Estimated by a model fitted to DFT

Crystal, Symmetry, System, Method, Remark, Result
monoclinic ZrO2, -, "Si hopping between interstitial positions, 2- charge state", ML-estimated DFT-r2SCAN, -, migration barrier 1.99 eV
α-Al2O3, R-3c, Mg on Al's site next to interstitial Be, ML-DFT-HSE06, -, complex binding energy (isolated defects minus complex) for neutral defects 5.26 eV
4H-SiC, -, Al-As pair (Al(Si)–As(C)), ML-predicted DFT-HSE06, -, complex binding energy (isolated defects minus complex) for Al(Si)[−1] + As(C)[+1] → (Al(Si)-As(C))[0] 0.53 eV
CdTe, -, "vacancy-mediated Br diffusion on the Te sublattice, 1- charge state", ML-predicted DFT-r2SCAN, -, migration barrier 1.76 eV
HfZrO4, "Pc, #7", "vacancy-N pair (Va(Zr)–N(i)), chemically ordered alloy", ML-DFT-HSE06, shallow levels aren't counted, (−2/−3) thermodynamic transition level above the valence band edge 3.21 eV
Si, -, Fe-Mn pair (Fe(i)–Mn(i)), estimated DFT-HSE06, shallow levels aren't counted, (+1/0) thermodynamic transition level below the conduction band edge 0.12 eV
sinoite (Si2N2O), -, Mg-N pair (Mg(Si)–N(Si)), surrogate DFT-HSE06, shallow levels aren't counted, (−3/−4) thermodynamic transition level above the valence band edge 5.83 eV
antiferrodistortive SrTiO3, -, Fe-Na pair (Fe(Ti)–Na(Sr)), ML-estimated DFT-HSE06, shallow levels aren't counted, (+2/+1) thermodynamic transition level below the conduction band edge 3 eV
monoclinic Ga2O3, -, Hf-Sr pair (Hf(Ga)–Sr(Ga)), estimated DFT-HSE06, shallow levels aren't counted, (+1/0) thermodynamic transition level above the valence band edge 0.61 eV
monoclinic HfO2, "P2_1/c, #14", Se-Si pair (Se(O)–Si(Hf)), estimated DFT-HSE06, -, complex binding energy (isolated defects minus complex) for neutral defects 1.87 eV
AlAs, F-43m, "Co migration by the interstitial mechanism, zinc-blende, charge +2", estimated DFT-HSE06, -, migration barrier 0.72 eV
rhombohedral perovskite LaAlO3, -, B-K pair (B(Al)–K(i)), ML-estimated DFT-HSE06, -, complex binding energy (isolated defects minus complex) for B(Al)[0] + K(i)[+1] → (B(Al)-K(i))[+1] 0.44 eV
GaN, -, vacancy-Li pair (Va(Ga)–Li(i)), ML-estimated DFT-HSE06, -, complex binding energy (isolated defects minus complex) for neutral defects 3.62 eV
α-quartz GeO2, -, "vacancy-mediated Br diffusion on the O sublattice, 3+ charge state", ML-estimated DFT-r2SCAN, -, migration barrier 2.67 eV
c-In2O3, -, Al-Mo pair (Al(In)–Mo(In)), estimated DFT-HSE06, -, complex binding energy (isolated defects minus complex) for Al(In)[0] + Mo(In)[+2] → (Al(In)-Mo(In))[+2] 0.13 eV
cubic Y2O3, -, P-Zn pair (P(Y)–Zn(Y)), surrogate DFT-HSE06, -, complex binding energy (isolated defects minus complex) for neutral defects 2.98 eV